Estimated by a model fitted to DFT

ML-estimated r2SCAN+rVV10 predicts that a cubic NiO(100)/InSe(0001) (P63/mmc) stack has a work of separation of 0.55 J/m². ML-estimated r2SCAN+rVV10 gives a cubic CuAu3(111)/orthorhombic RbO(011) stack (remark: this method failed a lab check: work of separation) a work of separation of 0.6 J/m². ML-estimated r2SCAN+rVV10 gives a cubic RbCaF3(110)/rhombohedral CuGaO2(01-12) stack a work of separation of 1.07 J/m². ML-estimated r2SCAN+rVV10 predicts that I4/mmm Ba4As2O(101) on Fm-3m K2S(111) has a work of separation of 0.51 J/m². ML-estimated r2SCAN+rVV10 predicts that Na(110) on KTaO3(110) (cubic perovskite structure) (remark: this method failed a lab check: a work of adhesion's change between two substrates) has a work of separation of 0.81 J/m². ML-estimated r2SCAN+rVV10 gives a cubic TiC(100)/orthorhombic MoGe2(001) stack a work of separation of 2.92 J/m². ML-estimated r2SCAN+rVV10 predicts that a hexagonal Ru(10-10)/cubic PtP2(110) stack (remark: this method failed a lab check: work of separation) has a work of separation of 3.73 J/m². ML-estimated r2SCAN+rVV10 gives a cubic CuS2(110)/orthorhombic SiS2(010) stack (remark: this method failed a lab check: work of separation) a work of separation of 0.21 J/m². ML-estimated r2SCAN+rVV10 gives a hexagonal Zn(0001)/rhombohedral KLaO2(10-14) stack (remark: this method failed a lab check: work of separation) a work of separation of 0.66 J/m². ML-estimated r2SCAN+rVV10 gives a monoclinic HfZrO4(001) [ferroelectric hafnia (100)]/trigonal CaZn2As2(0001) stack a work of separation of 0.99 J/m². ML-estimated r2SCAN+rVV10 gives AgMg(110) deposited on Ta3N5(110) (remark: this method failed its lab check) a work of separation of 1.34 J/m². ML-estimated r2SCAN+rVV10 gives Cmcm ZrTe5(010) on P63/mmc NiAs(10-11) a work of separation of 0.74 J/m².